Approximate values from a learned model for known or invented materials (not simulated directly)

We ran ML-DFT-r2SCAN on palladium gallium telluride (PdGa₂Te₄) (No. 88) and found that its hole mass is 0.7 m_e.
When LaReO₄(CO₃) (No. 29) is calculated with ML-r²SCAN+rVV10, the hole mass is 13 m_e.
When strontium lanthanum selenide (SrLa₂Se₄) (No. 7) is calculated with ML-DFT-r2SCAN, the hole mass is 1.0 m_e.
When strontium niobium oxide (Sr₅Nb₂O₁₀) (No. 1) is calculated with ML-r²SCAN+rVV10, the hole mass is 10 m_e.
When Mg₂MnGeO₆ (No. 14) is calculated with ML-r²SCAN+U, the hole mass is 4 m_e.
When Ca₃GeSe₄ (No. 6) is calculated with ML-r²SCAN+rVV10, the hole mass is 0.5 m_e.
When Eu2Br3I (P-3m1) is calculated with ML-DFT-r2SCAN, the hole mass is 25 m_e.
We ran ML-r²SCAN+U+rVV10 on K4RbV2Br9 (Cm) and found that its hole mass is 25 m_e.
When barium aluminum ruthenium oxide (Ba₂AlRuO₆) (No. 225) is calculated with ML-DFT-r2SCAN, the hole mass is 2.4 m_e.
We ran ML-r²SCAN+rVV10 on Ge₄I₄U₂N₂O₆ (No. 61) and found that its hole mass is 2.1 m_e.
When Sr₃Bi₄P₂PbO₁₇ (No. 198) is calculated with ML-DFT-r2SCAN, the hole mass is 12 m_e.
When NiTi3Sn2(AsO4)6 (R3) is calculated with ML-r²SCAN+U, the hole mass is 14 m_e.
When lithium actinium beryllium hydride (LiAcBe₂H₈) (No. 147) is calculated with ML-DFT-r2SCAN, the hole mass is 1.4 m_e.
When rubidium magnesium vanadium oxide (RbMgVO₅) (No. 1) is calculated with ML-r²SCAN+U, the hole mass is 10 m_e.
We ran ML-r²SCAN+rVV10 on yttrium silver hafnium telluride (Y₃Ag₃HfTe₈) (No. 166) and found that its hole mass is 0.32 m_e.
We ran ML-r²SCAN+U on Ni(OH)Cl (No. 160) and found that its hole mass is 2.0 m_e.
When BaCu2HfSe4 (I222) is calculated with ML-r²SCAN+rVV10, the hole mass is 0.6 m_e.
We ran ML-DFT-r2SCAN on lithium magnesium indium fluoride (LiMg₃InF₁₀) (No. 11) and found that its hole mass is 12 m_e.
We ran ML-DFT-r2SCAN on MgTiInRuO₆ (No. 4) and found that its hole mass is 8 m_e.
When YAuS2 (C2/m) is calculated with ML-r²SCAN+rVV10, the hole mass is 0.7 m_e.
We ran ML-r²SCAN+U on Mn₂O₃F (No. 38) and found that its hole mass is 2.3 m_e.
We ran ML-r²SCAN+U on Cu3Mg2TaO6 (C2/m) and found that its hole mass is 4 m_e.
When copper hafnium oxide (Cu₄HfO₄) (No. 54) is calculated with ML-DFT-r2SCAN, the hole mass is 5 m_e.
When barium tin telluride (Ba₅SnTe₆) (No. 12) is calculated with ML-r²SCAN+rVV10, the hole mass is 3.0 m_e.
We ran ML-r²SCAN+rVV10 on chromium gallium sulfide (CrGaS₂) (No. 7) and found that its hole mass is 1.1 m_e.
We ran ML-r²SCAN+rVV10 on Sn₈Te₃RuSe₁₅ (No. 5) and found that its hole mass is 1.5 m_e.
We ran ML-r²SCAN+rVV10 on C₁₀H₉Cl₂N₃V (No. 2) and found that its hole mass is 20 m_e.
We ran ML-r²SCAN+rVV10 on LuSeBr (No. 59) and found that its hole mass is 0.6 m_e.
We ran ML-r²SCAN+rVV10 on Ba₁₂Ca₂Bi₃Sb₄At₇ (No. 194) and found that its hole mass is 1.2 m_e.
When rubidium protactinium nitride (RbPaN₂) (No. 166) is calculated with ML-DFT-r2SCAN, the hole mass is 1.1 m_e.
When rubidium cadmium hydride (Rb₄CdH₆) (No. 81) is calculated with ML-DFT-r2SCAN, the hole mass is 2.2 m_e.
When Er2Zn2CdS6 (Pnnm) is calculated with ML-r²SCAN+rVV10, the hole mass is 0.9 m_e.